Machine-learning estimates, not calculations

| formula | theory | remark | result |
|---|---|---|---|
| tetragonal HgCdTe₂(112) [zincblende (110)] with a fcc Rh(110) overlayer | estimated r2SCAN+rVV10 | this method failed a lab check: work of separation | ideal work of separation (W_sep) 2.4 J/m2 |
| hcp Tl(10-11) with a hexagonal Ti₂AlC(0001) overlayer | estimated r2SCAN+rVV10 | - | ideal work of separation (W_sep) 2.41 J/m2 |
| orthorhombic AlInN₂(010) [wurtzite (10-10)] with a cubic ScPd₃(100) overlayer | estimated r2SCAN+rVV10 | this method failed a lab check: work of separation | ideal work of separation (W_sep) 2.89 J/m2 |
| cubic ZnS(111)A with a monoclinic BiO₂(111) overlayer | estimated r2SCAN+rVV10 | - | ideal work of separation (W_sep) 1.12 J/m2 |
| cubic Mg₂Ge(110) with a tetragonal TiGa₃(001) overlayer | estimated r2SCAN+rVV10 | this method failed a lab check: work of separation | ideal work of separation (W_sep) 1.71 J/m2 |
| tetragonal Hf₃Te₂(001) with a tetragonal Mo₂B(001) overlayer | estimated r2SCAN+rVV10 | - | ideal work of separation (W_sep) 1.63 J/m2 |
| rhombohedral PdCoO₂(0001) with a cubic YbHg(111) overlayer | estimated r2SCAN+rVV10 | - | ideal work of separation (W_sep) 4.01 J/m2 |
| α-W(100) with a monoclinic Ni₃Sn₄(001) overlayer | estimated r2SCAN+rVV10 | - | ideal work of separation (W_sep) 3.56 J/m2 |
| Pt3Sn(111) on TiO2(110) (rutile structure) | estimated r2SCAN+rVV10 | this method failed a lab check: a work of adhesion's change between two substrates | separation work 0.88 J/m2 |
| B2 TbMg(100) with a trigonal Co₂AlSi₂(01-11) overlayer | estimated r2SCAN+rVV10 | - | ideal work of separation (W_sep) 3.05 J/m2 |
| MoSi2-type OsAl₂(001) with a tetragonal ZrS(001) overlayer | estimated r2SCAN+rVV10 | this method failed a lab check: work of separation | ideal work of separation (W_sep) 1.06 J/m2 |
| Pbcn W2C(101) on P63/mmc NiSb(0001) | estimated r2SCAN+rVV10 | - | ideal work of separation (W_sep) 4.21 J/m2 |